All results below come from a machine-learned surrogate that estimates what the named method would give; none is a calculation or measurement. Some random noise has been added.

ML-estimated HSE06 trapping energy (energy released when the neutral cluster binds one more neutral interstitial) for an interstitial N atom added to the BV cluster in germanium: 3.4 eV.
For the Ir(001)/β-gallia-type Al2O3(100) interface after the addition of B at an areal density of 13.8 nm^-2 (remark: not checked against measurements), we find the ML-estimated r2SCAN impurity-modified work of separation to be about 0.64 J/m2.
Within the ML-estimated r2SCAN approximation, the relaxed work of separation (cost per unit area of detaching the film, with the impurity on the more favourable face) for an interface holding 2.6e14 C atoms per square centimetre between Au(001) and rutile-type GeO2(100) (remark: not checked against measurements) takes the value 0.19 J/m².
In ML-estimated r2SCAN, the energy of segregation (dopant at the optimal interface site minus dopant in the semiconductor) associated with the Sn-on-Si substitution at the interface between Zr5Si3 and Si(111) (remark: an idealized interface) is -0.4 eV.
In the ML-estimated HSE06 description of the Zr monovacancy in the first coordination shell of Li on the Si sublattice in zircon, ZrSiO4 (remark: all defects neutral), the defect-pair binding energy is 2.39 eV.
The ML-estimated r2SCAN+rVV10 prediction for the relaxed work of separation of the interface between Ir(001) and Y2O3(110) (bixbyite structure) containing 1.10 ML of O (remark: this method failed a lab check: a work of adhesion's change between two substrates) is 1.46 J/m2.
The value we adopt for the ML-estimated HSE06 defect-defect binding energy of one Zr atom in an interstitial position adjacent to Al at a site normally held by Ge in SiGe (remark: all defects neutral) is 1.58 eV.
Property: pair dissociation energy (energy needed to split the neutral pair into isolated neutral defects); system: Te occupying one P site in the first coordination shell of a single Nb interstitial in zinc-blende InP; ML-estimated HSE06 value: -0.5 eV.
Method: ML-estimated r2SCAN; property: minimum segregation energy (interface minus semiconductor interior, at the most favourable site); structure: a single Zn atom replacing Si at an interface site in the Pb/Si(001) stack (remark: an idealized interface); value: -1.0 eV.
The ML-estimated HSE06 number for the total neutral-cluster binding energy of a dopant-vacancy complex of composition Be2N2V in germanium is 4.4 eV.
Applied to an extra Au atom between lattice sites immediately neighbouring the Pt_i defect in zinc-blende GaSb, ML-estimated HSE06 gives the binding energy (neutral pair relative to its separate neutral parts, positive if bound) as about 0.7 eV.
The ML-estimated r2SCAN data give the minimum segregation energy (interface minus semiconductor interior, at the most favourable site) for one Bi atom in place of a host Si atom at the SiGe(110) face beneath a layer of RuO2 (rutile type) (remark: an idealized interface) as -0.83 eV.
Based on ML-estimated r2SCAN, the dopant segregation energy (best interface site relative to the semiconductor interior, negative if the interface is preferred) for substitutional As on the Si site at an interface site in the RhSi/Si(001) stack (remark: an idealized interface) is estimated at about -1.0 eV.
The value we adopt for the ML-estimated r2SCAN relaxed work of separation (cost per unit area of detaching the film, with the impurity on the more favourable face) of Co(0001) on ThO2(111) (fluorite structure) with 6.3 atoms/nm² of B where the two meet (remark: not checked against measurements) is 1.8 J/m2.
